Estimates for ideal, clean interfaces

formula	method	remark	work of separation [J/m²]
I-42d AgAlS2(101)/P4/nmm PbClF(001) interface	surrogate r²SCAN+rVV10	-	0.4
P63/mmc NiSb(10-11)/Pm-3m YAg(110) interface	surrogate r²SCAN+rVV10	-	2.7
Fd-3m LaPt2(111)/R-3c Al2O3(0001) interface	surrogate r²SCAN+rVV10	this method failed a lab check: work of separation	2.6
Pnma Na2S5(110) on Fd-3m MgAl2O4(110)	surrogate r²SCAN+rVV10	-	0.8